Surrogate-model predictions

When I4/mmm TiAl3(112) on P4/nmm WO3(001) is calculated with ML-estimated r2SCAN+rVV10 (remark: this method failed a lab check: work of separation), the work of separation is 2.14 J/m².
We ran ML-estimated r2SCAN+rVV10 on a film of hexagonal TaS2 (0001) on orthorhombic HfTe5 (010) and found that its work of separation is 0.24 J/m².
We ran ML-estimated r2SCAN+rVV10 on a film of bcc Mo (110) on tetragonal InGaSb2 (100) [zincblende (110)] (remark: this method failed a lab check: work of separation) and found that its work of separation is 2.55 J/m².
When a film of hexagonal Mg (10-11) on tetragonal CuAl2 (101) is calculated with ML-estimated r2SCAN+rVV10, the work of separation is 1.8 J/m².
When a film of orthorhombic Zr2Se (010) on hexagonal Ru (0001) is calculated with ML-estimated r2SCAN+rVV10, the work of separation is 3.83 J/m².
We ran ML-estimated r2SCAN+rVV10 on the Au (001)–ReB2 (11−20) (rhenium diboride type) interface (remark: this method has passed no lab check, and failed one on pairs that react) and found that its work of separation is 3.11 J/m².
When P4/mmm MnPd(101) on Pnnm Pd2B(101) is calculated with ML-estimated r2SCAN+rVV10, the work of separation is 3 J/m².
We ran ML-estimated r2SCAN+rVV10 on a film of cubic LiZn (100) on tetragonal Mo5Si3 (100) and found that its work of separation is 2.82 J/m².
We ran ML-estimated r2SCAN+rVV10 on a film of Ruddlesden-Popper Ba2ZrS4 (001) on tetragonal Rb2CaH4 (001) and found that its work of separation is 0.28 J/m².
When a film of fcc Co (111) on trigonal La2O3 (01-11) is calculated with ML-estimated r2SCAN+rVV10 (remark: this method failed a lab check: work of separation), the work of separation is 1.33 J/m².
When a film of cubic LaMg (100) on orthorhombic Sc2Te3 (001) is calculated with ML-estimated r2SCAN+rVV10 (remark: this method failed a lab check: work of separation), the work of separation is 1.45 J/m².
We ran ML-estimated r2SCAN+rVV10 on the Al (111)–LaAlO3 (10−10) (rhombohedral perovskite type) interface (remark: this method failed a lab check: a work of adhesion's change between two substrates) and found that its work of separation is 1.05 J/m².
We ran ML-estimated r2SCAN+rVV10 on Ta(110) on ThO2(111) (fluorite structure) (remark: this method failed a lab check: a work of adhesion's change between two substrates) and found that its work of separation is 1.54 J/m².
When P63/mmc Zr(0001) on Cmc21 Cs2Se3(010) is calculated with ML-estimated r2SCAN+rVV10 (remark: this method failed a lab check: work of separation), the work of separation is 1.99 J/m².
We ran ML-estimated r2SCAN+rVV10 on I4/mcm W5Si3(100) on I41md TaAs(103) and found that its work of separation is 2.31 J/m².
When a film of monoclinic MgV2O6 (001) on tetragonal Cs2HgO2 (101) is calculated with ML-estimated r2SCAN+rVV10, the work of separation is 0.22 J/m².